Estimated by a model fitted to DFT

Crystal	System	Theory	Result
ZnO (zinc oxide)	interstitial F atom adjacent to an interstitial N atom	ML-predicted hybrid DFT (HSE06)	pair binding energy for F_i^× + N_i^•• → (F_i–N_i)^•• (energy released on pairing) 1.54 eV
GaN (gallium nitride)	Ca atom occupying a Ga lattice site adjacent to a Ge atom occupying a Ga lattice site	ML-hybrid DFT (HSE06)	pair binding energy for neutral defects (energy released on pairing) 3.27 eV